According to ML-r2SCAN, GdY(PO4)2 (space group I-4m2) has a hole DOS effective mass of 4.5 m_0.
At the ML-r2SCAN+rVV10 level, Ge12H16CaN12O16K2 (space group C2/m) shows a hole DOS effective mass of 7.4 m_0.